W₂SnPt in P1 by ML-r2SCAN → ε′(633 nm) 9.3
Lu₂FeCoC₂ in P4₂/mcm by ML-r2SCAN → ε′(633 nm) 3.1